Machine-learning estimates, not calculations

Within ML-estimated r²SCAN+rVV10, Re(0001)/orthorhombic perovskite-structured YAlO$_{3}$(100) (remark: this method failed a lab check: a work of adhesion's change between two substrates) is found to have a work of separation of 1.6 J/m². a film of Cmcm ScGe$_{2}$(010) on Ibam SiS$_{2}$(010) was studied in ML-estimated r²SCAN+rVV10 (remark: this method failed a lab check: work of separation), where its work of separation equals 0.7 J/m².